Estimates from a network trained on simulations (not simulated directly)

[ML-DFT (r2SCAN)] Sc2TiZr (P4mm): bulk modulus = 69 GPa
[ML-r2SCAN+U] CaPtTaS6 (P42nm): bulk modulus = 54 GPa
[ML-DFT (r2SCAN)] Ga4PtNi3 (R3): bulk modulus = 170 GPa
[ML-DFT (r2SCAN)] ScTmBaSe4 (Pbcn): bulk modulus = 53 GPa
[ML-DFT (r2SCAN)] Cu2Zr6C (Pmm2): bulk modulus = 118 GPa
[ML-DFT (r2SCAN)] Ga3LaSr2Si3 (P-62m): bulk modulus = 59 GPa
[ML-DFT (r2SCAN)] Mo3AlP3O3 (Pmc2_1): bulk modulus = 146 GPa
[ML-r2SCAN+rVV10] MnSc6S4 (C2/m): bulk modulus = 84 GPa
[ML-DFT (r2SCAN)] Zn3Cu9Ca2 (C222): bulk modulus = 99 GPa
[ML-DFT (r2SCAN)] Ti3LiO4 (R-3m): bulk modulus = 168 GPa
[ML-DFT (r2SCAN)] Mn6Fe3B6Ru2Rh (Fmm2): bulk modulus = 200 GPa
[ML-DFT (r2SCAN)] FeMn2La3Si12Ge6 (P4/mmm): bulk modulus = 96 GPa
[ML-DFT (r2SCAN)] In2ZnPdIr2Sr3 (Amm2): bulk modulus = 68 GPa
[ML-DFT (r2SCAN)] HfGe2Pt4Sb4 (I-42m): bulk modulus = 122 GPa
[ML-DFT (r2SCAN)] Cu6Pu3Na2Rb4Te8S4 (P2_1): bulk modulus = 29.0 GPa
[ML-DFT (r2SCAN)] Cu2AgK (P4/mmm): bulk modulus = 32.4 GPa
[ML-DFT (r2SCAN)] PdZr4C3 (P6_3/mmc): bulk modulus = 182 GPa
[ML-r2SCAN+U] MgNiO2 (P3m1): bulk modulus = 166 GPa
[ML-DFT (r2SCAN)] Tl2Ti6O (C2/m): bulk modulus = 121 GPa
[ML-DFT (r2SCAN)] ScYCu10 (Pmmm): bulk modulus = 126 GPa
[ML-DFT (r2SCAN)] ScMgCl3 (C2/m): bulk modulus = 16.1 GPa
[ML-DFT (r2SCAN)] Fe4HfGe6 (P-4m2): bulk modulus = 128 GPa
[ML-r2SCAN+U] Fe(NO3)3·5H2O (P-1): bulk modulus = 19.5 GPa
[ML-DFT (r2SCAN)] Dy5FeB6O18 (P-3): bulk modulus = 161 GPa
[ML-r2SCAN+rVV10] Cu2Ti4Hf15Sb9Se11 (P6_3/mcm): bulk modulus = 112 GPa
[ML-DFT (r2SCAN)] Au3PdGa3Al3Ti2 (F-43m): bulk modulus = 127 GPa
[ML-DFT (r2SCAN)] SnAl2Se (I-42d): bulk modulus = 53 GPa
[ML-DFT (r2SCAN)] Ga5VMnTi (I4/mmm): bulk modulus = 110 GPa
[ML-DFT (r2SCAN)] BiPdNi2 (Cmcm): bulk modulus = 134 GPa
[ML-r2SCAN+rVV10] ZnGaAsS (R3m): bulk modulus = 76 GPa
[ML-r2SCAN+rVV10] In3ScTe2 (Immm): bulk modulus = 42.3 GPa
[ML-DFT (r2SCAN)] Ba2Sc2Al4O11 (P-1): bulk modulus = 107 GPa